# Output of a DFT surrogate for materials that may not exist (not first-principles results)

compound & symmetry & system & method & remark & result \\
\hline
monoclinic ScVWO7 (scandium vanadium tungsten oxide) & C2/m, #12 & - & ML-r2SCAN+rVV10 & - & formation energy -2.78 eV per atom \\
Pt6CuI12 & P-1 & - & ML-r2SCAN+U+rVV10 & - & hole mass 3.02 m_e \\
orthorhombic Zn(OH)Br & Pnma, #62 & - & ML-r2SCAN & - & hole mass 1.73 m_e \\
bcc Pt & - & dilute Cu dopant & ML-r2SCAN & - & heat of solution from its element -0.42 eV \\
amorphous FeCoZr alloy (atomic ratio Fe:Co:Zr = 73:16:11) & - & - & ML-r2SCAN & a learned potential made the glass; the modulus is about 15% above a fully relaxed glass's & Young's modulus 137 GPa \\
barium fluoride (111) [Fm-3m]/indium phosphide (100) [F-43m] interface, coincidence cell 2 & - & - & ML-r2SCAN+rVV10 & this method failed a lab check & work of separation 0.56 J/m² \\
NaLi8NS3 & Pm-3m & - & ML-HSE06 & - & estimated band gap 3.54 eV \\
H-terminated diamond(001)–Ni4B3 interface & - & - & ML-r2SCAN & - & interface energy 2.32 J/m² \\
(311) cubic intermetallic MnFeNi6 surface & Fm-3m, #225 & - & ML-RPBE & - & adsorption energy of N by RPBE -0.22 eV \\
monoclinic Ca5Si18Ge12Rh5 & C2/m, #12 & - & ML-r2SCAN & - & formation energy -0.35 eV per atom \\
Ba0.5Sr0.5Zr0.75Ti0.25O3/lead hafnate, (001) orientation, at the in-plane lattice constant of SrTi0.5Ge0.5O3 & - & - & an ML model of a dielectric-dependent hybrid with spin–orbit coupling & this method failed a lab check & hole barrier from the first layer into the second -1.08 eV \\
a-GeSbSe (atomic ratio Ge:Sb:Se = 6:72:22) & - & - & ML-r2SCAN+rVV10 & a learned potential made the glass & Young's modulus 29.0 GPa \\
a-Zr–Al–O–N (25.7 at.% Zr, 15.1 at.% Al, 29.6 at.% O and 29.6 at.% N) & - & - & ML-r2SCAN with HSE06's shift & a learned potential made the glass; this method failed a lab check & estimated Tauc gap 3.27 eV \\
Co5GaZn & P4/mmm & - & ML-r2SCAN & - & plasma frequency 5.58 eV \\
Cu3Be4O8 & R-3m & - & ML-r2SCAN & - & bulk modulus 197 GPa \\
triclinic GaTiOF5 & P1, #1 & - & ML-r2SCAN, quasi-harmonic to first order & - & mean linear thermal expansion at 300 K by r2SCAN 22.8 10⁻⁶/K \\
a-GeSiS (atomic ratio Ge:Si:S = 22:15:63) & - & - & ML-r2SCAN+D3 & a learned potential made the glass & estimated gap without tail states 2.42 eV \\
orthorhombic K2Y8Al2Ni2S9 & Pmm2, #25 & - & ML-PBEsol & - & formation energy -1.68 eV per atom \\
Zn2Lu2O5 & R3m & - & ML-r2SCAN & - & hole mass 1.98 m_e \\
C6H4LiN3O3 & P21/c & - & ML-r2SCAN+rVV10 & - & electron effective mass 6.4 electron masses \\
rhombohedral Cu56Au12O9 (copper gold oxide) & R-3, #148 & (10-11) surface & ML-r2SCAN & - & work function 4.94 eV \\
amorphous ZrPdTa alloy (atomic ratio Zr:Pd:Ta = 68:19:13) & - & - & ML-r2SCAN & a learned potential made the glass & formation energy -0.13 eV/atom \\
monoclinic intermetallic Ca4ZnIn & C2/c, #15 & - & ML-r2SCAN & - & bulk modulus 26.2 GPa \\
Mg2La on CdSe(0001) & - & - & ML-r2SCAN & - & interface energy -2.10 J/m² \\
monoclinic TlCeBr4 (thallium cerium bromide) & C2/c, #15 & evaluated at temperature T = 300 K & ML-r2SCAN+U+rVV10 & - & isotopically pure lattice thermal conductivity 0.52 W/(m K) \\
SrAg2Ga3 & P6/mmm & - & ML-r2SCAN & - & plasma frequency 6.09 eV \\
tetragonal intermetallic Tm2Sc6GaBi3 & P4/mmm, #123 & - & ML-r2SCAN+rVV10 & - & bulk modulus 69 GPa \\
rhombohedral Rb2CaSiSe4 & R3, #146 & - & ML-r2SCAN & - & electronic permittivity by r2SCAN 3.98 \\
hexagonal Mg3ReH7 (magnesium rhenium hydride) & P63/mmc, #194 & (21-30) surface, from the bulk band edges & ML-r2SCAN & - & ionization energy 4.73 eV \\
orthorhombic AgCO2Cl3 & Pbcm, #57 & - & ML-r2SCAN & - & formation energy -0.65 eV per atom \\
HfTi4Sb8WAu8 & Cc & - & ML-r2SCAN & - & bulk modulus 106 GPa \\
germanium channel with a HoO1.09N0.27 dielectric & - & - & ML-r2SCAN with hybrid band edges & a learned potential made the glass; this method failed a lab check; 4f levels left out & electron barrier 1.97 eV \\